Estimated by a model fitted to DFT

Compound & Method & Remark & W_sep [J/m²] \\
\hline
Fd-3m MgCu2(100) on I4/mcm Ir3Si(110) & estimated r2SCAN+rVV10 & - & 3.99 \\
Fd-3m YIr2(110) on Pnma Na2S5(011) & estimated r2SCAN+rVV10 & this method failed a lab check: work of separation & 2.99 \\
Pm-3m TbHg(100) on R-3m BaGeF6(10-10) & estimated r2SCAN+rVV10 & this method failed a lab check: work of separation & 2.8 \\
R-3m Pt3Te4(0001) on Fd-3m ZnAl2S4(111) & estimated r2SCAN+rVV10 & this method failed a lab check: work of separation & 0.72 \\
antimony selenide (100) [Pnma]/Ga₂AsP(001) [P4̄m2] [zincblende (100)] & estimated r2SCAN+rVV10 & - & 0.4 \\
P4/nmm SnO(001) on P63mc InN(11-20) & estimated r2SCAN+rVV10 & - & 0.66 \\
R-3m AgScO2(0001) on Pm-3m KMgH3(110) & estimated r2SCAN+rVV10 & - & 1.76 \\
Im-3m Fe(111) on Fm-3m Ag(100) & estimated r2SCAN+rVV10 & - & 2.35 \\
film of aluminum(001) on titanium nitride (110) (rock salt type) & estimated r2SCAN+rVV10 & this method has passed no lab check, and failed one on pairs that react & 2.72 \\
CaAg(010) [Cmcm]/CoGa(111) [Pm3̄m] & estimated r2SCAN+rVV10 & - & 2.26 \\
copper(100) [Fm3̄m]/yttrium tantalate (001) [P2/c] & estimated r2SCAN+rVV10 & this method failed a lab check: work of separation & 0.92 \\
titanium digermanide (111) [Fddd]/vanadium monoboride (001) [Cmcm] & estimated r2SCAN+rVV10 & - & 3.73 \\
tantalum disilicide (0001) [P6₄22]/lanthanum fluoride selenide (101̄4) [P6₃/mmc] & estimated r2SCAN+rVV10 & this method failed a lab check: work of separation & 1.34 \\
titanium(0001) [P6₃/mmc]/LaZn₅(0001) [P6/mmm] & estimated r2SCAN+rVV10 & - & 3.64 \\
Fd-3m Pd13Te3(100) on P42/mnm MgTa2O6(100) & estimated r2SCAN+rVV10 & this method failed a lab check: work of separation & 0.92 \\
Y₅Si₃(0001) [P6₃/mcm]/rubidium oxide (111) [Fm3̄m] & estimated r2SCAN+rVV10 & this method failed a lab check: work of separation & 1.5 \\
I41/a BaMoO4(112) on Pbca ZnAs(100) & estimated r2SCAN+rVV10 & - & 0.47 \\
film of Pt₃Sn(111) on tungsten trioxide (1̄01) (monoclinic tungsten trioxide type) & estimated r2SCAN+rVV10 & this method failed a lab check: a work of adhesion's change between two substrates & 0.63 \\
F-43m ZnTe(111)A on Fm-3m PbS(111) & estimated r2SCAN+rVV10 & - & 0.34 \\
antimony(0001) [R3̄m]/Pd₂B(101) [Pnnm] & estimated r2SCAN+rVV10 & - & 1.26 \\
Hf₃AlN(010) [Cmcm]/PtSn₂(110) [Fm3̄m] & estimated r2SCAN+rVV10 & - & 3.5 \\
ruthenium diboride (100) [Pmmn]/PdCu₃(110) [Pm3̄m] & estimated r2SCAN+rVV10 & - & 3.54 \\
aluminum phosphide (100) [F4̄3m]/Sr₄As₂O(001) [I4/mmm] & estimated r2SCAN+rVV10 & - & 1.44 \\
dinickel silicide (101) [Pnma]/sodium oxide (110) [Fm3̄m] & estimated r2SCAN+rVV10 & this method failed a lab check: work of separation & 1.9 \\
Pm-3m MgAu(111) on P6422 TaSi2(0001) & estimated r2SCAN+rVV10 & - & 2.52 \\
CaCd₂As₂(0001) [P3̄m1]/indium arsenide (111)A [F4̄3m] & estimated r2SCAN+rVV10 & - & 0.7 \\
trinickel silicide (100) [Pm3̄m]/potassium hexachlorostannate (110) [Fm3̄m] & estimated r2SCAN+rVV10 & this method failed a lab check: work of separation & 1.29 \\
ruthenium(101̄0) [P6₃/mmc]/niobium nitride (101̄0) [P6̄m2] & estimated r2SCAN+rVV10 & - & 3.38 \\
ErAuSn(110) [F4̄3m]/scandium(III) telluride (001) [Fddd] & estimated r2SCAN+rVV10 & - & 1.32 \\
pentamolybdenum trisilicide (101) [I4/mcm]/niobium pentoxide (100) [C2/c] & estimated r2SCAN+rVV10 & this method failed a lab check: work of separation & 2.04 \\
TiTc(111) [Pm3̄m]/lithium phosphide (101̄0) [P6₃/mmc] & estimated r2SCAN+rVV10 & this method failed a lab check: work of separation & 2.38 \\
titanium nitride (100) [Fm3̄m]/Sr₄P₂O(110) [I4/mmm] & estimated r2SCAN+rVV10 & this method failed a lab check: work of separation & 0.5 \\